Surrogate-model predictions

ML-r2SCAN+rVV10 gives a tetragonal HfO2(001)/cubic SrCl2(111) stack a work of separation W_sep of 0.41 J m⁻².

ML-r2SCAN+rVV10 predicts that a cubic BeS(111)A/trigonal CaMg2N2(0001) stack has a work of separation W_sep of 2.03 J m⁻².

ML-r2SCAN+rVV10 gives a fcc Pb(111)/δ-Ni2Si(101) stack a work of separation W_sep of 2.09 J m⁻².

ML-r2SCAN+rVV10 gives an orthorhombic Ti3B4(001)/cubic LuMg(111) stack a work of separation W_sep of 2.34 J m⁻².

ML-r2SCAN+rVV10 predicts that a rhombohedral Ba3As2O8(0001)/rhombohedral MoS2(0001) stack has a work of separation W_sep of 0.29 J m⁻².

ML-r2SCAN+rVV10 gives a cubic Cs2PbCl6(100)/cubic CaTe(100) stack a work of separation W_sep of 0.15 J m⁻².

ML-r2SCAN+rVV10 gives K(110) on TiC(001) (rock salt structure) (remark: this method has passed no lab check, and failed one on pairs that react) a work of separation W_sep of 0.66 J m⁻².

ML-r2SCAN+rVV10 predicts that a D03 LaMg3(110)/tetragonal AlInAs2(100) [zincblende (110)] stack (remark: this method failed a lab check: work of separation) has a work of separation W_sep of 1.62 J m⁻².

ML-r2SCAN+rVV10 predicts that a trigonal MgCl2(0001)/orthorhombic Ba3P4(100) stack has a work of separation W_sep of 0.18 J m⁻².

ML-r2SCAN+rVV10 predicts that P63/mmc Ru(0001) on R-3m AgInO2(01-12) (remark: this method failed a lab check: work of separation) has a work of separation W_sep of 1.94 J m⁻².

ML-r2SCAN+rVV10 predicts that a trigonal Zr5Te6(10-10)/tetragonal BaTe2(101) stack (remark: this method failed a lab check: work of separation) has a work of separation W_sep of 1.15 J m⁻².

ML-r2SCAN+rVV10 predicts that a hexagonal Ta2AlC(0001)/hexagonal YCu5(11-21) stack has a work of separation W_sep of 4.14 J m⁻².

ML-r2SCAN+rVV10 predicts that C2/m Pt3Si(10-1) on Fd-3m PrPt2(110) has a work of separation W_sep of 3.84 J m⁻².

ML-r2SCAN+rVV10 gives P213 CoSi(110) on Cmcm Fe3Al2Si4(010) a work of separation W_sep of 3.01 J m⁻².

ML-r2SCAN+rVV10 gives a C49 ZrSi2(021)/orthorhombic Co2Si(101) stack a work of separation W_sep of 4.32 J m⁻².

ML-r2SCAN+rVV10 gives a tetragonal CuAl2(110)/chalcopyrite CuBS2(103) stack (remark: this method failed a lab check: work of separation) a work of separation W_sep of 1.25 J m⁻².